Surrogate-model predictions

Task: estimate the estimated r2SCAN+rVV10 result for P42/mnm SnO2(110) on Fm-3m BaS(100).
Answer: ideal work of separation (W_sep) 0.9 J/m²

Task: estimate the estimated r2SCAN+rVV10 result for orthorhombic LaRh(010) deposited on trirutile magnesium antimonate (001) (remark: this method failed a lab check: work of separation).
Answer: ideal work of separation (W_sep) 3.8 J/m²

Task: estimate the estimated r2SCAN+rVV10 result for anti-ThCr2Si2-type Gd2BiO2(101) deposited on orthorhombic dicalcium silicide (001) (remark: this method failed a lab check: work of separation).
Answer: ideal work of separation (W_sep) 1.2 J/m²

Task: estimate the estimated r2SCAN+rVV10 result for orthorhombic AlGaN2(100) [wurtzite (11-20)] deposited on antifluorite magnesium silicide (110).
Answer: ideal work of separation (W_sep) 1.5 J/m²